Surrogate-model predictions.

tetragonal Pd3In8P (palladium indium phosphide) (P-4m2); ML-DFT (r2SCAN); wavelength of the dip in R(λ) 629 nm